{"compound": "ZrNi2Te7O19", "space_group": "Pbcn, No. 60", "system": "(001) slab", "method": "ML-r²SCAN+U+rVV10", "ionization energy [eV]": 5.57}
{"compound": "Ge3B2P8O24F10", "space_group": "P-1, No. 2", "system": "(100) slab", "method": "ML-r²SCAN+rVV10", "ionization energy [eV]": 8.84}